Neither calculated nor measured, every value below is a machine-learned model's estimate of what the named method would find. Some random noise has been added.

The ML-HSE06 hybrid DFT result for the binding energy (positive if they attract) (between neutral defects) of a nearest-neighbor H_i–Zr_i pair in C (carbon) (Fd-3m, no. 227) is 5.3 eV.
Method: ML-r2SCAN meta-GGA; property: interfacial dopant segregation energy; structure: a single zinc interstitial at the Si(111) face beneath a layer of PtGa$_2$ (remark: an idealized interface); value: -1.6 eV.
For the silver interstitial next to the vanadium interstitial in elemental silicon-I, the complex binding energy for neutral pair from neutral constituents (energy cost of separating the pair) expected from ML-HSE06 hybrid DFT is 0.9 eV.
The ML-r2SCAN meta-GGA data give the dopant segregation energy for an extra hydrogen atom between lattice sites at the interface that Ge(001) forms with IrO$_2$ (rutile type) (remark: an idealized interface) as -1.2 eV.
In ML-HSE06 hybrid DFT, the interstitial trapping energy (energy before capture minus energy after, neutral charge states throughout) associated with a single nitrogen interstitial attached to a monovacancy with four As substituted in its first shell in diamond-cubic Ge (Fd-3m) is 0.5 eV.
In ML-HSE06 hybrid DFT, the binding energy E_b for neutral pair from neutral constituents (positive = bound) associated with the Ge_Si–Ru_Si pair in 3C-SiC (#216) is about 0.73 eV.
If ML-HSE06 hybrid DFT is used for C on Si's site next to Cu on Ge's site in zinc-blende SiGe (F-43m, an ordered alloy), the resulting E_b (neutral pair from neutral constituents, energy cost of separating the pair) is 0.63 eV.
This section concerns polar orthorhombic hafnia-structured ZrO$_2$(210) covered first with 1.2e15 atoms/cm² of oxygen and then with TiAl(101) (remark: not checked against measurements), whose work of separation (relaxed separated slabs minus the joined interface, per unit area, with the impurity on its preferred side) in ML-r2SCAN meta-GGA is 1.2 J/m^2.
The short answer is that the ML-r2SCAN meta-GGA relaxed film-substrate work of separation for a layer of Sb(0001) on a substrate of B-terminated ScB$_2$(11$\bar{2}$1) with oxygen at 2.17 monolayer coverage sandwiched between them (remark: not checked against measurements) is 0.09 J/m^2.
Next is the Zn_i defect at the plane of contact between SrSi and Si(110) (remark: an idealized interface), where ML-r2SCAN meta-GGA puts the interfacial segregation energy at -2.1 eV.
For Ta(110)/Ti-terminated Ti$_2$AlN(0001) with manganese at a dose of 1.3e15 cm^-2 between film and substrate (remark: this method has passed no lab check, and failed one on pairs that react), ML-r2SCAN+rVV10 gives the relaxed film-substrate work of separation as 5.5 J/m^2.
Here the segregation energy (final minus initial energy as the dopant leaves the semiconductor interior for the best interface site) for an interface between ScAs (rock salt) and Si(001) containing the selenium-on-Si substitution (remark: an idealized interface) is given by ML-r2SCAN meta-GGA as -1.97 eV.
In the ML-r2SCAN meta-GGA description of the Rh(001)/O-terminated PdCoO$_2$(0001) junction incorporating 10.9 titanium atoms per square nanometre (remark: not checked against measurements), the interfacial work of separation is about 5.5 J/m^2.
ML-r2SCAN meta-GGA minimum segregation energy (interface minus semiconductor interior, at the most favourable site) for one iron atom in an interstitial position at the interface of Ge(001) with an overlayer of PdCu (remark: an idealized interface): about -2.37 eV.
The entry for a complex of a substitutional Y dopant and a substitutional Ru dopant in diamond-cubic germanium (Fd-3m) records the ML-HSE06 hybrid DFT E_b for neutral defects (isolated defects minus complex) as 1.8 eV.
For the pair binding energy (neutral pair from neutral constituents, isolated defects minus complex) for the Cr_Ga-N_Sb complex in zinc-blende GaSb (F-43m), the ML-HSE06 hybrid DFT value is 1.20 eV.
